compound  space group  theory  vibrational Helmholtz free energy at 50 K [meV per atom]
Ca6Cu3Mn4O18Sr3  Cmmm, no. 65  ML-r²SCAN  57.3
AsHNa4O5  Pnma, no. 62  ML-r²SCAN  80.6
Ta2B2TeS4  P2/m  ML-r²SCAN  59.7
Hf4O12PdPt  Pnn2, no. 34  ML-r2SCAN+U+rVV10  69.3
O5Sr4Zn  I4, no. 79  ML-r²SCAN  42.2
C4Mn3Ti  Pm-3m, no. 221  ML-r²SCAN  78.2
SeTa2  P4/nmm, no. 129  ML-r2SCAN+rVV10  26.3
FeSeF7  P-3m1  ML-r²SCAN  51.1
N4Ti3Zr  Cmmm, no. 65  ML-r²SCAN  69.1
Mg3MnO4  P2/c, no. 13  ML-r²SCAN  67.4
NS3Tb3  Pnma, no. 62  ML-r²SCAN  40.2
C5H4FeAs3S  Pnma, no. 62  ML-r2SCAN+rVV10  150.7
BeAlRu  Pa-3  ML-r²SCAN  58.9
CuMg3S8Ti2  Imm2, no. 44  ML-r²SCAN  42.1
potassium triselenide (K2Se3)  Cmc2_1, no. 36  ML-r2SCAN+rVV10  20.1
strontium sulfite (SrSO3)  P2_1/m, no. 11  ML-r2SCAN+U  73.7
BiIn3O7  Cmcm, no. 63  ML-r²SCAN  58.7
YCr2B2C  I4/mmm  ML-r²SCAN  74.8
CaO2Sr  R-3m, no. 166  ML-r²SCAN  47.6
MgGeOF2  C2/m  ML-r2SCAN+rVV10  57.5
AgAuF6Mg  P-31c, no. 163  ML-r2SCAN+U  44.6
IrMoNbRh  Pmmm, no. 47  ML-r²SCAN  28.9
Ca5OSe4  I4  ML-r2SCAN+rVV10  31.7
CIn2Se2V  I-4m2, no. 119  ML-r2SCAN+rVV10  40.0